# Approximate values from a learned model

CsTlZn2Cl6 [P-1] by ML-r²SCAN+rVV10 (remark: without LO-TO splitting) => highest optical phonon frequency at Γ 336 cm^-1
Li2PdC2 [P-3m1] by ML-r²SCAN (remark: without LO-TO splitting) => highest optical phonon frequency at Γ 1960 cm^-1
Cr5Si [Pmmn] by ML-r²SCAN (remark: without LO-TO splitting) => highest optical phonon frequency at Γ 364 cm^-1
La20In2Ag5Au3O40 [Cmmm] by ML-r²SCAN (remark: without LO-TO splitting) => highest optical phonon frequency at Γ 632 cm^-1